Surrogate-model predictions

formula & theory & remark & ideal work of separation [J m-2] \\
\hline
α-W (110) grown on YGe3 (021) & estimated r2SCAN+rVV10 & - & 3.46 \\
Fd-3m LaRu2(100) on P63mc MgTe(11-20) & estimated r2SCAN+rVV10 & this method failed a lab check: work of separation & 1.49 \\
MnAs (10-11) grown on V3Sb (100) & estimated r2SCAN+rVV10 & - & 3.01 \\
ZrAl3 (101) grown on LaYO3 (001) & estimated r2SCAN+rVV10 & this method failed a lab check: work of separation & 1.69 \\
Nb5Si3 (100) grown on YCo5 (10-10) & estimated r2SCAN+rVV10 & - & 4.49 \\
V3B2 (100) grown on Ti3AlN (100) & estimated r2SCAN+rVV10 & - & 4.54 \\
Nb (110) grown on TlAsS2 (001) & estimated r2SCAN+rVV10 & this method failed a lab check: work of separation & 3.29 \\
Cmcm HfGe2(010) on Im-3m Na(100) & estimated r2SCAN+rVV10 & - & 1.21 \\
SiS2 (010) grown on CaTiO3 (010) & estimated r2SCAN+rVV10 & - & 0.39 \\
ZnRh2O4 (100) grown on Ba2PdF6 (100) & estimated r2SCAN+rVV10 & - & 1.46 \\
Pm-3m Ba3SnO(110) on Fm-3m PrN(100) & estimated r2SCAN+rVV10 & this method failed a lab check: work of separation & 0.52 \\
YGe (010) grown on Hf5Ge3 (10-11) & estimated r2SCAN+rVV10 & - & 2.65 \\
Fd-3m La2Sn2O7(100) on F-43m GaP(100) & estimated r2SCAN+rVV10 & - & 2.79 \\
Cmcm YGe3(010) on P4/mmm TiAl(101) & estimated r2SCAN+rVV10 & - & 3.44 \\
KErS2 (0001) grown on Na2Se (111) & estimated r2SCAN+rVV10 & - & 0.49 \\
MoP (0001) grown on TaB (111) & estimated r2SCAN+rVV10 & - & 5.65 \\
Pd2Si (0001) grown on Sn (110) & estimated r2SCAN+rVV10 & - & 2.14 \\
Fm-3m SrF2(111) on P-421m BaSe3(100) & estimated r2SCAN+rVV10 & - & 0.47 \\
Ti3AlC2 (0001) grown on CsS (010) & estimated r2SCAN+rVV10 & this method failed a lab check: work of separation & 1.71 \\
V2GaC (0001) grown on ZrTe (10-10) & estimated r2SCAN+rVV10 & - & 2.3 \\
I4/mcm Mo2B(211) on P-3m1 Ge2Sb2Te5(0001) & estimated r2SCAN+rVV10 & this method failed a lab check: work of separation & 2.03 \\
P-3m1 NiTe2(0001) on Pm-3m Ba3SnO(111) & estimated r2SCAN+rVV10 & - & 1.51 \\
Te2O5 (001) grown on BaI2 (101) & estimated r2SCAN+rVV10 & - & 0.59 \\
BeS (100) grown on CdO (100) & estimated r2SCAN+rVV10 & - & 1.91 \\